# Properties predicted by machine learning (not calculations)

Calculations on Ca12Cu3Si3As5 (Pmmm) with ML-r²SCAN+rVV10 yield a resistivity times mean free path along best axis of 39.4 ×10⁻¹⁶ Ω m².
Calculations on Ga₄TiO₈ (gallium titanium oxide) (C2/m, no. 12) with ML-r2SCAN yield a zero point energy of 73.0 meV/atom.
Calculations on La₂Ir₄InGe (lanthanum iridium indium germanide) (P31m, no. 157) with ML-r2SCAN yield an absorption of a small sphere in water (400 to 700 nm) of 16.1 μm²/μm³.
With ML-r²SCAN+rVV10, we obtain for ZnGeN₂(010) (Pna2₁)/SrGa₄O₇(100) (C2/c) an interface dipole of -0.20 eV.
Calculations on Sr3Ce2HfP6 (C2/m) with ML-r²SCAN+rVV10 shifted to the HSE06 gap yield a refractive index at 589 nm of 3.47.
With ML-r²SCAN shifted to the HSE06 gap, we obtain for Ba₄ZnRe₂O₁₂ (barium zinc rhenium oxide) (R3m, no. 160) a Abbe number of 16.2.
With ML-r²SCAN+rVV10, we obtain for SrMnSi (strontium manganese silicide) (P4/nmm, no. 129) an elastic constant (C66) of 47.1 GPa.
Calculations on Sr₆ZnGaGe₆ (strontium zinc gallium germanide) (C2/m, no. 12) with ML-r2SCAN yield a bulk over shear modulus of 1.41.